ML-r2SCAN and r2SCAN+rVV10 gives tetragonal AlGaHgTe₄ [I-4] an electronic dielectric constant of 9.
ML-r2SCAN+rVV10 with HSE06 band edges gives the point defect Te_In in tetragonal FeIn₂Te₄ [I-4] (remark: further charges may be stable) a trap level E_t − E_v (+1/0) of 0.5 eV.
ML-DFT-r2SCAN gives the (010) surface of Na9Al2GaSb6 [Cmce] a surface formation energy of 0.3 J m-2.
ML-r2SCAN+rVV10 predicts that the orthorhombic In₃S₆Sc(100) surface [Pmn2₁] has a surface formation energy of 0.6 J m-2.
ML-DFT-r2SCAN predicts that a-Si–Sc–Al–O–N (20.8 at.% Si, 11.5 at.% Sc, 6.1 at.% Al, 48.6 at.% O and 12.9 at.% N) (remark: a learned potential made the glass) has a per-atom formation energy of -2.7 eV atom⁻¹.
ML-DFT-r2SCAN gives monoclinic HfO₈RaTa₂ [C2/m] a hole mass of 2.7 m₀.
ML-HSE06+SOC predicts that the InAlP (In content 87.5%)/InAs interface on GaAs₀.₅Sb₀.₅(001) (remark: this method failed a lab check) has a VBO (first layer − the second layer) of -0.6 eV.
ML-r2SCAN+rVV10 gives R-3m PdCoO2(01-12) on F-43m ZnS(110) (remark: this method failed a lab check) a work per unit area to separate the interface into two free surfaces of 0.7 J m-2.
ML-r2SCAN+rVV10 with HSE06 band edges gives TiAl(101) on HfO2(210) (polar orthorhombic hafnia structure) a Schottky barrier Φ_n of 1.8 eV.
ML-DFT-r2SCAN gives monoclinic MgO₆P₂ [P2₁] a static dielectric constant κ of 4.9.
ML-DFT-HSE06 predicts that monoclinic Cd₂O₃Rb₂ [P2₁/c] has an electronic dielectric constant of 3.7.
ML-DFT-HSE06 predicts that the point defect Sr_Rb in hexagonal rubidium antimonide [P6₃/mmc] (remark: further charges may be stable) has a trap level E_t − E_v (+1/0) of 0.6 eV.
ML-r2SCAN+rVV10 with HSE06 band edges gives ScSe (100) [Fm-3m] on top of NaBr (100) [Fm-3m] (remark: this method failed a lab check) a Schottky barrier Φ_n of 0.8 eV.
ML-r2SCAN, quasi-harmonic to first order gives monoclinic AcN₆W₂Y [C2/c] a mean linear thermal expansion coefficient at 300 K from r2SCAN of 5 ppm/°C.
ML-DFT-r2SCAN predicts that a neutral Pd vacancy in LaPdNb4 [Cmcm] (Pd-rich) has a defect formation energy of 2.8 eV.
ML-DFT-r2SCAN predicts that crystalline NiRh in contact with amorphous HfO₂, with 7 O/nm² at the interface (remark: a learned potential made the glass; this method failed a lab check) has a metal gate effective work function of 5.8 eV.